Machine-learning estimates, not calculations

compound; space group; system; method; result
cubic BAs; F-43m; Ti on B's site next to interstitial Be; ML-HSE06; complex binding energy (energy cost of separating the pair) for (Ti_B-Be_i)^× formed from Ti_B^× + Be_i^× 0.34 eV
β-Ga2O3; C2/m; complex of indium replacing gallium and interstitial nickel; ML-predicted HSE06; complex binding energy (energy cost of separating the pair) for Fermi level at the host's own trapped hole's level -0.04 eV
4H-SiC; -; complex of fluorine replacing carbon and tungsten replacing carbon; surrogate HSE06; complex binding energy (energy cost of separating the pair) for (F_C-W_C)^••••• formed from F_C^••• + W_C^•• -1.75 eV
sapphire (Al2O3); -; complex of nitrogen replacing oxygen and interstitial potassium; surrogate HSE06; complex binding energy (energy cost of separating the pair) for (N_O-K_i)^••• formed from N_O^•• + K_i^• -0.48 eV
GaN; -; complex of molybdenum replacing gallium and a nitrogen vacancy; estimated HSE06; complex binding energy (energy cost of separating the pair) for neutral defects 1.94 eV
molybdenite (MoS2); P63/mmc; complex of gallium replacing molybdenum and titanium replacing molybdenum; estimated HSE06; complex binding energy (energy cost of separating the pair) for Fermi level in the middle of the gap -0.32 eV
beta-Si3N4; -; complex of iron replacing silicon and tin replacing silicon; surrogate HSE06; complex binding energy (energy cost of separating the pair) for (Fe_Si-Sn_Si)^• formed from Fe_Si^• + Sn_Si^× 0.12 eV
InGaZnO4; P2/m; Al on In's site next to Sb on Ga's site, an ordered alloy; estimated HSE06; complex binding energy (energy cost of separating the pair) for (Al_In-Sb_Ga)^•• formed from Al_In^× + Sb_Ga^•• 0.08 eV